All results below come from a machine-learned surrogate that estimates what the named method would give; none is a calculation or measurement. Some random noise has been added.

For a system consisting of a defect pair of a substitutional carbon impurity at the oxygen site and a substitutional zirconium impurity at the aluminum site in theta-Al$_2$O$_3$, the surrogate HSE06 association energy (neutral pair from neutral constituents, positive means attraction) is 2.8 eV.
For a system consisting of the Zn interstitial at the boundary between SiGe (001) and a film of Pt3Si (remark: an idealized interface), the surrogate r²SCAN segregation energy (energy change on moving the dopant from inside the semiconductor to its most stable interface site) is -2.13 eV.
[surrogate r²SCAN] The dopant segregation energy (best interface site relative to the semiconductor interior, negative if the interface is preferred) for substitutional N on the Si site at the plane of contact between Ca and SiGe (110) (remark: an idealized interface) is -1.7 eV.
Q: What is the surrogate r²SCAN solute segregation energy (energy with the dopant at its preferred interface site less that with it in the semiconductor) for the Ti/Ge (110) heterointerface hosting a single Al interstitial (remark: an idealized interface)? A: -2.7 eV.
The table lists the surrogate HSE06 association energy (neutral defects, positive if bound) for the La–H complex (La_Si–H_i) in zircon (ZrSiO4) as about 5.9 eV.
We report the surrogate HSE06 association energy for neutral pair from neutral constituents (energy released on pairing) for the Br–Zr complex (Br_Si–Zr_i) in zinc-blende SiGe (No. 216, alloy with ordered site occupancy) as 2.3 eV.
Q: What is the surrogate r²SCAN dopant segregation energy (positive if the dopant prefers the semiconductor interior to every interface site) for a single C atom replacing Si in the interfacial region of ZrPt3/Si (111) (remark: an idealized interface)? A: -0.3 eV.
Evaluating the binding energy (positive if they attract) (between neutral defects) for a pair made of interstitial silver and substitutional tungsten in α-germanium with surrogate HSE06 gives 1.2 eV.
The table lists the surrogate HSE06 binding energy (positive if they attract) (between neutral defects) for a vacancy–copper defect pair (V_{In}–Cu_{i}) in bixbyite indium sesquioxide (Ia-3) as about 5.8 eV.
Applied to the (Sc_Ge + Zn_i) complex in zincblende SiGe (modeled as an ordered alloy), surrogate HSE06 gives the complex binding energy (neutral pair from neutral constituents, energy released on pairing) as 3.5 eV.
Note that the surrogate HSE06 E_bind (positive = bound) for neutral pair from neutral constituents for an Y-on-Ga substitution paired with vanadium at an interstitial site in monoclinic gallium(III) oxide is 0.1 eV.
Turning to an Al–Bi defect pair (Al(i)–Bi(Si)) in elemental silicon-I, the surrogate HSE06 pairing energy (energy cost of separating the pair) for neutral defects amounts to -0.1 eV.
The surrogate HSE06 pairing energy for neutral pair from neutral constituents (isolated defects minus complex) for an iron interstitial defect next to a substitutional palladium impurity at the silicon site in quartz (silicon(IV) oxide) (P3$_{2}$21) is 7.7 eV.
For the minimum segregation energy (interface minus semiconductor interior, at the most favourable site) for a single Cu interstitial at the boundary between Si (001) and a film of Re (hcp) (remark: an idealized interface), the surrogate r²SCAN value is -2.0 eV.
The surrogate HSE06 result for the binding energy (positive if they attract) (between neutral defects) of a nearest-neighbor Ca(Ge)–Te(Ge) pair in Ge (germanium) is 2.58 eV.
